Estimates for ideal, clean interfaces

formula & functional & remark & ideal work of separation (W$_{sep}$) [J/m²] \\
\hline
Pd$_{3}$S(001) (Cmcm)/TaB$_{2}$(10-11) (P6/mmm) & ML-predicted r2SCAN+rVV10 & - & 2.7 \\
TiB$_{2}$(0001) (P6/mmm)/TiRu(110) (Pm-3m) & ML-predicted r2SCAN+rVV10 & - & 5.3 \\
Nb$_{3}$Sn(100) (Pm-3n)/CdZnTe$_{2}$(100) (P-4m2) [zincblende (110)] & ML-predicted r2SCAN+rVV10 & this method failed a lab check: work of separation & 1.7 \\
Fm-3m LaH2(111) on Fm-3m ThP(100) & ML-predicted r2SCAN+rVV10 & - & 1.3 \\